Estimated by a model fitted to DFT

We ran ML-r2SCAN+rVV10 on LiGa(110) [Fd-3m] deposited on Cr2AlC(0001) [P63/mmc] and found that its interfacial work of separation is 3.21 J/m^2.
We ran ML-r2SCAN+rVV10 on Al(110) [Fm-3m] deposited on YSi2(103) [I41/amd] and found that its interfacial work of separation is 1.38 J/m^2.
We ran ML-r2SCAN+rVV10 on Al(001) on VC(001) (rock salt structure) (remark: this method has passed no lab check, and failed one on pairs that react) and found that its interfacial work of separation is 1.78 J/m^2.
When TaMoN(001) [P4/nmm] deposited on PtSi(100) [Pnma] is calculated with ML-r2SCAN+rVV10, the interfacial work of separation is 2.14 J/m^2.
When Fm-3m Pt(100) on I-42m Cu2CdSiTe4(001) is calculated with ML-r2SCAN+rVV10 (remark: this method failed a lab check: work of separation), the interfacial work of separation is 2.3 J/m^2.
When Li(110)/MgSiN2(100) is calculated with ML-r2SCAN+rVV10 (remark: this method failed its lab check), the interfacial work of separation is 1.7 J/m^2.
We ran ML-r2SCAN+rVV10 on YAlO3(001) [Pnma] deposited on PbS(110) [Fm-3m] and found that its interfacial work of separation is 0.8 J/m^2.
When NbAs(103) [I41md] deposited on VNi3(001) [I4/mmm] is calculated with ML-r2SCAN+rVV10, the interfacial work of separation is 3.63 J/m^2.
When BeSe(100) [F-43m] deposited on GeAsSe(001) [Pnna] is calculated with ML-r2SCAN+rVV10, the interfacial work of separation is 0.41 J/m^2.
When R-3m Ba3Nb2O8(0001) on Fm-3m K2PdCl6(111) is calculated with ML-r2SCAN+rVV10, the interfacial work of separation is 0.41 J/m^2.
We ran ML-r2SCAN+rVV10 on I4/mcm CoSn2(110) on P-3m1 Ti2O(10-10) and found that its interfacial work of separation is 3.86 J/m^2.
When WB(001) [I41/amd] deposited on Ru(10-10) [P63/mmc] is calculated with ML-r2SCAN+rVV10, the interfacial work of separation is 5.16 J/m^2.
When K(110) on B-ended HfB2(0001) (aluminium diboride structure) is calculated with ML-r2SCAN+rVV10 (remark: this method has passed no lab check, and failed one on pairs that react), the interfacial work of separation is 1.91 J/m^2.
When Ta3B2(100) [P4/mbm] deposited on BeSe(110) [F-43m] is calculated with ML-r2SCAN+rVV10 (remark: this method failed a lab check: work of separation), the interfacial work of separation is 1.45 J/m^2.
We ran ML-r2SCAN+rVV10 on P63/mmc Cd(10-11) on P63/mmc NbSe2(0001) and found that its interfacial work of separation is 0.88 J/m^2.
When MgGeAs2(001) [I-42d] deposited on SrF2(110) [Fm-3m] is calculated with ML-r2SCAN+rVV10, the interfacial work of separation is 0.48 J/m^2.
We ran ML-r2SCAN+rVV10 on YPt3(100) [Pm-3m] deposited on SiSe2(110) [Ibam] (remark: this method failed a lab check: work of separation) and found that its interfacial work of separation is 0.99 J/m^2.
We ran ML-r2SCAN+rVV10 on Mo(110) [Im-3m] deposited on YMg(110) [Pm-3m] and found that its interfacial work of separation is 3.12 J/m^2.
When SrPd5(10-10) [P6/mmm] deposited on RbSmSe2(10-11) [R-3m] is calculated with ML-r2SCAN+rVV10 (remark: this method failed a lab check: work of separation), the interfacial work of separation is 1.18 J/m^2.
When TlI(010) [Cmcm] deposited on CaNb2O4(011) [Pbcm] is calculated with ML-r2SCAN+rVV10, the interfacial work of separation is 0.81 J/m^2.
We ran ML-r2SCAN+rVV10 on P213 PdGa(100) on R-3m BaGeF6(01-12) (remark: this method failed a lab check: work of separation) and found that its interfacial work of separation is 0.44 J/m^2.
When K(110)/ZrSi(210) is calculated with ML-r2SCAN+rVV10 (remark: this method has passed no lab check, and failed one on pairs that react), the interfacial work of separation is 0.9 J/m^2.
When V(110) [Im-3m] deposited on Ga(100) [Cmce] is calculated with ML-r2SCAN+rVV10, the interfacial work of separation is 3.51 J/m^2.
When Pm-3m SrMg(111) on P-3m1 Ni2In3(10-10) is calculated with ML-r2SCAN+rVV10, the interfacial work of separation is 2.13 J/m^2.